A fitted model's guesses for materials that may not exist (not simulated directly).

We ran ML-DFT (PBEsol) on tetragonal Li2RhB [#123] and found that its ΔE_f is -0.22 eV/atom.
When rhombohedral W2Mo5 [#166] is calculated with ML-DFT (r2SCAN), the ΔE_f is 0.01 eV/atom.